Surrogate-model predictions

Crystal; System; Method; Binding energy (positive if they attract) (C_O(-1) + La_Cu(+2) → C_O–La_Cu(+1)) [eV]
cuprite (copper(I) oxide); La atom occupying a Cu lattice site neighboring a C atom occupying an O lattice site; estimated DFT-HSE06; 1.66